## Mg1 N2 Ti1 [#33]
ML-HSE06 results
estimated minimum vertical gap between the valence and conduction bands: 4.1 eV

## Fe2 Ga1 Si1 Zr2 [#63]
ML-r2SCAN results
magnitude of the spin polarization at the Fermi level: 1 %

## Ca16 Cd1 O20 Zn3 [#160]
ML-r2SCAN shifted to the HSE06 gap results
589 nm absorption coefficient due to k-conserving transitions: 0 per μm

## Cu2 Ge1 Hg1 S3 Se1 [#8], La atom occupying a Hg lattice site (La_Hg), at the allowed chemical potentials that minimize its formation energy
ML-r2SCAN with HSE06 band edges results
remark: further charges may be stable
defect formation energy at the valence band maximum (q = +1): 0.9 eV

## Ag2 Te1 Zn4 [#65]
ML-r2SCAN results
longitudinal wave speed c_L: 3.4 km s⁻¹

## Ba4 Ca1 Pb1 Se6 [#105]
ML-r2SCAN results
electron effective mass along the c axis: 1.0 m_e

## Al2 Ba1 La3 [#26]
ML-r2SCAN results
ε_2 at 2 eV excluding the intraband (Drude) term: 22

## O32 Re1 Sb7 Sr12 [#1]
ML-HSE06 results
volume: 14 Å³/atom

## Ho(SeO3)F [P21/c]
ML-r2SCAN results
transverse sound velocity: 2.7 km s⁻¹

## CdIn2SnP4 [I-42m]
ML-r2SCAN results
transverse sound velocity: 2.6 km s⁻¹

## Ag8 Ba3 [#12]
ML-r2SCAN results
daylight transmittance of a 10 nm film: 42 %

## I4/mmm In(110) on Cmc21 MoAs2(111), fit 2
ML-r2SCAN+rVV10 results
ΔΦ (In relative to MoAs₂): -0.5 eV